Machine-learning estimates, not calculations

| Formula | Method | Remark | Work of separation per unit area [J/m2] |
|---|---|---|---|
| P213 PtAl(100) on Pm-3m ThTe(100) | surrogate r2SCAN+rVV10 | - | 3.59 |
| NbO(100)/Ca4Bi2O(001) interface | surrogate r2SCAN+rVV10 | this method failed a lab check: work of separation | 1.13 |
| CoAl(110)/LaZn(100) interface | surrogate r2SCAN+rVV10 | - | 2.86 |
| CoB(001)/TlErS2(0001) interface | surrogate r2SCAN+rVV10 | this method failed a lab check: work of separation | 0.72 |
| P31c Si3N4(10-10) on P213 ZrOS(110) | surrogate r2SCAN+rVV10 | - | 2.33 |
| V3Si(110)/Y2C(0001) interface | surrogate r2SCAN+rVV10 | - | 2.7 |
| SrZn2P2(0001)/TbN(100) interface | surrogate r2SCAN+rVV10 | - | 1.14 |
| FeNi(101)/ScAlCO(10-11) interface | surrogate r2SCAN+rVV10 | this method failed a lab check: work of separation | 2.14 |
| MoP(10-11)/Ta(100) interface | surrogate r2SCAN+rVV10 | - | 4.37 |
| Al(111)/RuAl(110) interface | surrogate r2SCAN+rVV10 | - | 4.32 |
| ZrIr3(111)/PtS2(0001) interface | surrogate r2SCAN+rVV10 | this method failed a lab check: work of separation | 2.04 |
| CoAl(110)/As2Se3(010) interface | surrogate r2SCAN+rVV10 | this method failed a lab check: work of separation | 1.57 |
| LaZn5(10-10)/BaWO4(001) interface | surrogate r2SCAN+rVV10 | this method failed a lab check: work of separation | 0.87 |
| Ti(10-10)/TaN(11-20) (P-62m) interface | surrogate r2SCAN+rVV10 | - | 5.06 |
| Cu3Au(100)/CuS2(100) interface | surrogate r2SCAN+rVV10 | - | 1.9 |
| K(111)/RbLuO2(10-14) interface | surrogate r2SCAN+rVV10 | this method failed a lab check: work of separation | 0.24 |